ML estimates for known or invented materials (not first-principles results):

RbGd(SO4)2 [C2/m] was studied in ML-r2SCAN shifted to the HSE06 gap, where its RI at 589 nm (along c) equals 1.56.
Pr<sub>2</sub>Y<sub>4</sub>Zr<sub>3</sub>S<sub>6</sub>N<sub>6</sub> [I4/mmm] was studied in ML-r2SCAN shifted to the HSE06 gap, where its RI at 589 nm (along c) equals 2.89.
Li<sub>2</sub>CaPuCl<sub>8</sub> [P-1] was studied in ML-r2SCAN+rVV10 shifted to the HSE06 gap, where its RI at 589 nm (along c) equals 1.80.
Within ML-r2SCAN shifted to the HSE06 gap, IrOF<sub>2</sub> [C222<sub>1</sub>] is found to have a RI at 589 nm (along c) of 2.58.
Within ML-r2SCAN shifted to the HSE06 gap, Sr<sub>3</sub>Cu<sub>2</sub>Fe<sub>2</sub>O<sub>5</sub>S<sub>2</sub> [I4/mmm] is found to have a RI at 589 nm (along c) of 2.52.
AgAl<sub>5</sub>Se<sub>4</sub>Te<sub>4</sub> [P-42m] was studied in ML-r2SCAN shifted to the HSE06 gap, where its RI at 589 nm (along c) equals 2.82.
PbTl<sub>2</sub>I<sub>4</sub> [Pbam] was studied in ML-r2SCAN+rVV10 shifted to the HSE06 gap, where its RI at 589 nm (along c) equals 2.65.
CaY<sub>4</sub>ReIr<sub>2</sub>AlH<sub>24</sub> [P3m1] was studied in ML-r2SCAN shifted to the HSE06 gap, where its RI at 589 nm (along c) equals 2.42.